Approximate values from a learned model for real and hypothetical materials:

With ML-r²SCAN+rVV10, we obtain for RuTaO₅ [C222₁] a formation energy of -2.0 eV per atom. Calculations on amorphous Mg₀.₅₁Si₀.₄₉OxNy (N/(N+O) = 0.21) with an ML model of a learned potential yield a density of 2.8 g/cm³.